Estimates, from a fitted model

Each compound, then its ML-estimated lattice constant a [nm]
intermetallic Os0.93Pt0.07 (P6_3/mmc): 0.3361
P6_3/mmc Nb2P0.1As0.9C: 0.3297
strontium rhenium sulfide (Sr2Re6S11) (R-3c): 0.981
lanthanum molybdenum selenide (LaMo6Se8) (R-3): 1.004
P4/nmm Ag5(VO4)Se: 0.786
R-3m Na0.93Li0.07NiO2: 0.3046
P6_3mc TeTlAu: 0.6212
I4/mmm Ba2NiRb2(SeS)2: 0.6142